Mg(0001) contact to 1L-MoSe<sub>2</sub>; ML-r2SCAN+rVV10 with HSE06 band edges (remark: this method failed a lab check); n-type Schottky barrier 0.5 eV